Estimated by a model fitted to DFT

Q: What does ML-predicted HSE06 give for substitutional Ta on the Al site immediately neighbouring Li on the Al sublattice in wurtzite AlN in P63mc?
A: The fixed-charge binding energy (q = -1) is 1.38 eV.

Task: estimate the surrogate HSE06 result for Cl on Ge's site next to Zn on Ge's site in diamond-cubic Ge.
Answer: reaction energy gain for Cl_Ge(+3) + Zn_Ge(-2) → Cl_Ge–Zn_Ge(+1) 2.33 eV

Q: What does ML-predicted HSE06 give for a complex of an indium-on-aluminum substitution and a vanadium interstitial defect in sapphire (alumina)?
A: The Eb for (In(Al)-vanadium(i))′′ formed from In(Al)′ + vanadium(i)′ (isolated defects minus complex) is 1.36 eV.

Q: What does ML-estimated HSE06 give for a complex of Sn substituting for Hf and Mo at a site normally held by Hf at nearest-neighbour separation in monoclinic HfO2?
A: The binding energy at E_F = mid-gap is 0.07 eV.

Task: estimate the surrogate HSE06 result for the S_N-Sn_Si pair in β-Si3N4.
Answer: binding energy for S_N(+1) + Sn_Si(-2) → S_N–Sn_Si(-1) 2.31 eV

Q: What does ML-estimated HSE06 give for Fe substituting for Zr in the first coordination shell of Ta at a site normally held by Hf in HfZrO4 in Pc (an ordered alloy)?
A: The energy lowering upon pairing, Fe_Zr(-2) + Ta_Hf(-3) → Fe_Zr–Ta_Hf(-5) is -0.44 eV.

Task: estimate the ML-HSE06 result for a vacancy on the Si sublattice directly beside Se on the C sublattice in 3C-SiC.
Answer: binding energy (Fermi level at the valence band's top) 2.06 eV

Task: estimate the ML-HSE06 result for the Ag_Si substitutional defect and one Pd atom in place of a host Si atom side by side in diamond cubic Si in Fd-3m.
Answer: complex binding energy, Ag_Si(0) + Pd_Si(+1) → Ag_Si–Pd_Si(+1) 1.55 eV

Task: estimate the ML-predicted HSE06 result for Cd on Ga's site next to Ta on Ga's site in wurtzite GaN in P63mc.
Answer: pair binding energy at total charge +1 1.1 eV

Q: What does surrogate HSE06 give for a complex of Cl occupying one O site and one Zn atom in an interstitial position at nearest-neighbour separation in wurtzite ZnO?
A: The binding energy with pair and constituents neutral is -0.62 eV.

Task: estimate the surrogate HSE06 result for an interstitial O atom as a nearest neighbour of substitutional Fe on the Cd site in zinc-blende CdTe.
Answer: binding energy at E_F = the valence band's top 0.15 eV

Task: estimate the ML-HSE06 result for the Sb_Y substitutional defect directly beside one Si atom in place of a host Y atom in bixbyite Y2O3.
Answer: binding energy (positive if they attract) (Sb_Y(0) + Si_Y(-1) → Sb_Y–Si_Y(-1)) 1.05 eV

Task: estimate the surrogate HSE06 result for the Si_Al-Zn_La complex in rhombohedral LaAlO3 in R-3c.
Answer: binding energy of the -2 complex 0.57 eV

Task: estimate the ML-predicted HSE06 result for Ba substituting for Zr and one Y atom in place of a host Zr atom side by side in monoclinic ZrO2.
Answer: pair binding energy for a Fermi level at the conduction band's bottom -0.25 eV

Task: estimate the ML-estimated HSE06 result for Hf on the Zn site next to Y at a Zn site in ZnTe in F-43m.
Answer: binding energy when E_F lies at the valence band's top -0.45 eV

Q: What does estimated HSE06 give for As on Be's site next to interstitial Cl in wurtzite BeO in P63mc?
A: The reaction energy gain for As_Be(-1) + Cl_i(-1) → As_Be–Cl_i(-2) is 1.14 eV.

Task: estimate the ML-estimated HSE06 result for a nearest-neighbor pair of Mo at an In site and Ag in place of one In atom in bixbyite In2O3.
Answer: binding energy associated with Ag_In(-1) + Mo_In(+3) → Ag_In–Mo_In(+2) 1.56 eV

Task: estimate the ML-estimated HSE06 result for the 1NN complex of a single Sn atom replacing Ti with an empty Ti lattice site in anatase (TiO2).
Answer: binding energy of the complex formed via Sn_Ti(0) + v_Ti(0) → Sn_Ti–v_Ti(0) 0.28 eV

Q: What does ML-estimated HSE06 give for the 1NN complex of Li at a site normally held by Sr with the Ca_Sr substitutional defect in tetragonal SrTiO3 in I4/mcm?
A: The E_B (neutral) is -0.11 eV.

Q: What does surrogate HSE06 give for the 1NN complex of substitutional As on the In site with Zn substituting for In in zinc-blende InP in F-43m?
A: The complex binding energy for total charge 0 is 0.33 eV.

Task: estimate the ML-estimated HSE06 result for a nearest-neighbor pair of P substituting for O and Hf on the Si site in α-quartz SiO2.
Answer: binding energy (positive if they attract) (Hf_Si(0) + P_O(-1) → Hf_Si–P_O(-1)) 0.41 eV

Task: estimate the ML-predicted HSE06 result for the Sb_C-Ni_i pair in diamond.
Answer: binding energy (positive if they attract) (Sb_C(+1) + Ni_i(0) → Sb_C–Ni_i(+1)) 0.23 eV

Task: estimate the ML-predicted HSE06 result for an interstitial Cr atom and an empty Ca lattice site on neighbouring sites in fluorite CaF2.
Answer: binding energy of the neutral pair 10.35 eV

Task: estimate the ML-predicted HSE06 result for a complex of substitutional Ga on the W sublattice and a H interstitial in bulk 2H-WS2.
Answer: energy released by the reaction Ga_W(-2) + H_i(+1) → Ga_W–H_i(-1) 1.48 eV